Machine-learning estimates, not calculations

estimated r2SCAN+rVV10 gives Fm-3m NdTe(100) on P42/mnm MgTa2O6(100) (remark: this method failed a lab check: work of separation) a work of separation of 1.22 J/m². estimated r2SCAN+rVV10 gives Au(001) deposited on CaMoO4(112) (remark: this method failed a lab check: a work of adhesion's change between two substrates) a work of separation of 0.59 J/m². estimated r2SCAN+rVV10 gives V5Si3(100) [I4/mcm]/BiOI(001) [P4/nmm] (remark: this method failed a lab check: work of separation) a work of separation of 1.08 J/m². estimated r2SCAN+rVV10 predicts that PtTe(0001) [R-3m]/KMgF3(100) [Pm-3m] (remark: this method failed a lab check: work of separation) has a work of separation of 0.25 J/m². estimated r2SCAN+rVV10 gives Ru(10-10) [P63/mmc]/ZrSi2(021) [Cmcm] a work of separation of 4.68 J/m². estimated r2SCAN+rVV10 gives ZrSi(010) [Cmcm]/TiAl3(112) [I4/mmm] a work of separation of 3.23 J/m². estimated r2SCAN+rVV10 predicts that Fm-3m Na2S(111) on Fd-3m Si(111) has a work of separation of 0.74 J/m². estimated r2SCAN+rVV10 gives Mg(10-10) [P63/mmc]/TaMoN(001) [P4/nmm] a work of separation of 1.48 J/m². estimated r2SCAN+rVV10 gives IrGe(011) [Pnma]/RbF(100) [Fm-3m] (remark: this method failed a lab check: work of separation) a work of separation of 0.51 J/m². estimated r2SCAN+rVV10 gives Im-3m W(110) on P-3m1 Ta2C(0001) a work of separation of 6.04 J/m². estimated r2SCAN+rVV10 predicts that Fm-3m Co2FeAl(111) on P-3m1 Nd2O2S(0001) (remark: this method failed a lab check: work of separation) has a work of separation of 2.27 J/m². estimated r2SCAN+rVV10 gives F-43m CdS(110) on P-4m2 AlGaAs2(001) [zincblende (100)] a work of separation of 0.72 J/m². estimated r2SCAN+rVV10 gives MgCu2(110) [Fd-3m]/TiRu(110) [Pm-3m] a work of separation of 3.49 J/m². estimated r2SCAN+rVV10 gives Gd2BiO2(103) [I4/mmm]/AlTi4N3(0001) [P63/mmc] a work of separation of 3.06 J/m². estimated r2SCAN+rVV10 predicts that MgPd(110) [Pm-3m]/Ir(110) [Fm-3m] has a work of separation of 3.75 J/m². estimated r2SCAN+rVV10 predicts that PdTe(10-10) [P63/mmc]/NbN(10-10) [P-6m2] has a work of separation of 0.53 J/m². estimated r2SCAN+rVV10 gives La(0001) [P63/mmc]/Fe3Al2Si4(010) [Cmcm] a work of separation of 2.94 J/m². estimated r2SCAN+rVV10 predicts that Pnma Cr3C2(001) on Fm-3m HoN(100) (remark: this method failed a lab check: work of separation) has a work of separation of 2.72 J/m². estimated r2SCAN+rVV10 predicts that Mg(0001) deposited on BeO(10−10) (remark: this method failed a lab check: a work of adhesion's change between two substrates) has a work of separation of 0.39 J/m². estimated r2SCAN+rVV10 gives Pnnm CrB4(101) on P63/mmc NiSb(10-10) a work of separation of 1.64 J/m². estimated r2SCAN+rVV10 predicts that Pm-3m CoAl(100) on Fddd TiSi2(111) has a work of separation of 5.42 J/m². estimated r2SCAN+rVV10 gives Pm-3m MgAg(100) on P-62m TaN(11-20) a work of separation of 2.34 J/m². estimated r2SCAN+rVV10 gives HfC(100) [Fm-3m]/HfB2(0001) [P6/mmm] a work of separation of 3.98 J/m². estimated r2SCAN+rVV10 gives Y(0001) deposited on Ta2O5(100) (remark: this method failed a lab check: a work of adhesion's change between two substrates) a work of separation of 2.42 J/m². estimated r2SCAN+rVV10 predicts that PtSe2(0001) [P-3m1]/Sm(0001) [P63/mmc] has a work of separation of 2.45 J/m². estimated r2SCAN+rVV10 gives Cu(100) [Fm-3m]/MnPt(001) [P4/mmm] a work of separation of 3.46 J/m². estimated r2SCAN+rVV10 predicts that Ca(111) deposited on MgF2(101) (remark: this method failed a lab check: a work of adhesion's change between two substrates) has a work of separation of 0.66 J/m². estimated r2SCAN+rVV10 predicts that Bi2SiO5(100) [Cmc21]/YTaO4(001) [P2/c] has a work of separation of 2.09 J/m². estimated r2SCAN+rVV10 gives Fm-3m DyH2(111) on Fm-3m Th(111) a work of separation of 2 J/m². estimated r2SCAN+rVV10 predicts that Sr(10-10) [P63/mmc]/Al(111) [Fm-3m] has a work of separation of 1.42 J/m². estimated r2SCAN+rVV10 predicts that Ta2C(10-10) [P-3m1]/CaZn2P2(10-11) [P-3m1] (remark: this method failed a lab check: work of separation) has a work of separation of 2.77 J/m². estimated r2SCAN+rVV10 gives TaS2(0001) [P63/mmc]/AlGaAs2(001) [P-4m2] [zincblende (100)] (remark: this method failed a lab check: work of separation) a work of separation of 0.48 J/m².